| formula | method | remark | result |
|---|---|---|---|
| amorphous Hf₀.₈Nb₀.₂O₂.₁ on InGaSb₂ | ML-r2SCAN with hybrid band edges | a learned potential made the glass; this method failed a lab check | conduction band offset (Hf₀.₈Nb₀.₂O₂.₁ minus InGaSb₂) 2.3 eV |
| amorphous Al0.5Ca0.5O0.76N0.33 on GaN | ML-r2SCAN with hybrid band edges | a learned potential made the glass; this method failed a lab check | conduction band offset (Al₀.₅Ca₀.₅O₀.₇₆N₀.₃₃ minus GaN) 1.2 eV |
| amorphous Lu₀.₈Si₀.₂O₀.₉₇N₀.₄₂ on GaN | ML-r2SCAN with hybrid band edges | a learned potential made the glass; this method failed a lab check | conduction band offset (Lu₀.₈Si₀.₂O₀.₉₇N₀.₄₂ minus GaN) 1.4 eV |
| amorphous Ti₀.₈Si₀.₂O₂ on GaP | ML-r2SCAN with hybrid band edges | a learned potential made the glass; this method failed a lab check | conduction band offset (Ti₀.₈Si₀.₂O₂ minus GaP) 0.4 eV |
| amorphous Al0.7Ti0.3O0.37N0.86 on GaN | ML-r2SCAN with hybrid band edges | a learned potential made the glass; this method failed a lab check | conduction band offset (Al₀.₇Ti₀.₃O₀.₃₇N₀.₈₆ minus GaN) 0.7 eV |
| amorphous Ti₀.₆Hf₀.₄O₂ on ML WS₂ | ML-r2SCAN with hybrid band edges, after melting in r2SCAN | this method failed a lab check | conduction band offset (Ti₀.₆Hf₀.₄O₂ minus WS₂) 0.5 eV |
| amorphous P₀.₇Sr₀.₃O₂.₀₅ on ML WSe₂ | ML-r2SCAN with hybrid band edges | a learned potential made the glass; this method failed a lab check | conduction band offset (P₀.₇Sr₀.₃O₂.₀₅ minus WSe₂) 2.6 eV |
| amorphous Be₀.₉Y₀.₁O₁.₀₅ on Si | ML-r2SCAN with hybrid band edges | a learned potential made the glass; this method failed a lab check | conduction band offset (Be₀.₉Y₀.₁O₁.₀₅ minus Si) 2.6 eV |
| amorphous Ta₀.₈Hf₀.₂O₂.₄ on InAs | ML-r2SCAN with hybrid band edges | a learned potential made the glass; this method failed a lab check | conduction band offset (Ta₀.₈Hf₀.₂O₂.₄ minus InAs) 2.7 eV |
| amorphous Zr₀.₇Nb₀.₃O₂.₁₅ on ML WS₂ | ML-r2SCAN with hybrid band edges | a learned potential made the glass; this method failed a lab check | conduction band offset (Zr₀.₇Nb₀.₃O₂.₁₅ minus WS₂) 0.7 eV |
| amorphous Ti₀.₉Lu₀.₁O₁.₉₅ on 4H-SiC | ML-r2SCAN with hybrid band edges | a learned potential made the glass; this method failed a lab check | conduction band offset (Ti₀.₉Lu₀.₁O₁.₉₅ minus 4H-SiC) -0.4 eV |
| amorphous BTmO3 on GaN | ML-r2SCAN with hybrid band edges | a learned potential made the glass; this method failed a lab check; 4f levels left out | conduction band offset (BTmO₃ minus GaN) 2.8 eV |
| amorphous Ga₀.₉Hf₀.₁O₁.₃₃N₀.₁₅ on GaN | ML-r2SCAN with hybrid band edges | a learned potential made the glass; this method failed a lab check | conduction band offset (Ga₀.₉Hf₀.₁O₁.₃₃N₀.₁₅ minus GaN) 0.5 eV |
| amorphous Ti₀.₆Pr₀.₄O₁.₈ on ML WSe₂ | ML-r2SCAN with hybrid band edges | a learned potential made the glass; this method failed a lab check; 4f levels left out | conduction band offset (Ti₀.₆Pr₀.₄O₁.₈ minus WSe₂) 1.3 eV |
| amorphous La₀.₆Hf₀.₄O₁.₇ on GaN | ML-r2SCAN with hybrid band edges | a learned potential made the glass; this method failed a lab check | conduction band offset (La₀.₆Hf₀.₄O₁.₇ minus GaN) 1.8 eV |
| amorphous Ti0.9Si0.1O2 on monolayer MoS2 | ML-r2SCAN with hybrid band edges | a learned potential made the glass; this method failed a lab check | conduction band offset (Ti₀.₉Si₀.₁O₂ minus MoS₂) 0.5 eV |